Predictions of a model fitted to DFT:

Task: estimate the ML-r2SCAN+rVV10 result for Al₆TiReSi₁₆O₄₂(O₂)₃ (P1).
Answer: largest atom-resolved magnetic moment 0.72 Bohr magnetons